Rough figures, taken from calculations and perturbed at random.

The approximate r²SCAN+rVV10 with HSE06 band edges functional places the n-type SBH for Ca-ended calcium stannate (010) with a copper(001) overlayer at about 0.8 eV.
The n-type SBH that approximate r²SCAN+rVV10 with HSE06 band edges assigns to bismuth selenide monolayer supported on rhodium ditelluride (remark: this method failed a lab check: a barrier's change between two contacts, against spectra) is about -0.1 eV.
Note on hafnium nitride (100) deposited on cesium chloride (110) (remark: this method failed a lab check: a barrier's change between two metals on one substrate): n-type SBH with approximate r²SCAN+rVV10 with HSE06 band edges is 0.9 eV.
The n-type SBH that approximate r²SCAN+rVV10 with HSE06 band edges assigns to R32 Ni3Se2(10-11) on I-42d MgSiAs2(001) (remark: this method failed a lab check: a barrier's change between two metals on one substrate) is about 1.09 eV.
Question: For Fe on GaN(0001) (remark: this method failed its lab check), what is the n-type SBH in approximate r²SCAN with HSE06 band edges? Answer: about 0.36 eV.
The approximate r²SCAN+rVV10 with HSE06 band edges number for the n-type SBH of Au(111) on YF3(001) (β-YF3 structure) is about 5.16 eV.
For Cmcm SrSn(111) on P-4m2 CdZnTe2(100) [zincblende (110)] (remark: this method failed a lab check: a barrier's change between two metals on one substrate), we find the approximate r²SCAN+rVV10 with HSE06 band edges n-type SBH to be about 1.4 eV.
For the n-type SBH for the diamond(001)/erbium antimonide interface (remark: this method failed its lab check; 4f levels left out), the approximate r²SCAN with HSE06 band edges value is about 4.3 eV.
Density functional theory with approximate r²SCAN+rVV10 with HSE06 band edges puts the n-type SBH for Ba3SnO(100) deposited on calcium orthogermanate (010) (remark: this method failed a lab check: a barrier's change between two metals on one substrate) at about 0.8 eV.
For the 4H-SiC(0001)/tungsten carbide interface (remark: this method failed its lab check), we find the approximate r²SCAN with HSE06 band edges n-type SBH to be about 2.2 eV.
We report the approximate r²SCAN+rVV10 with HSE06 band edges n-type SBH for tantalum disilicide (10-11) deposited on InGaSb2(100) [zincblende (110)] (remark: this method failed a lab check: a barrier's change between two metals on one substrate) as -0.1 eV.
Property: n-type SBH; system: rutile-structured silica(100) with an iron(110) overlayer; approximate r²SCAN+rVV10 with HSE06 band edges value: 3.44 eV.
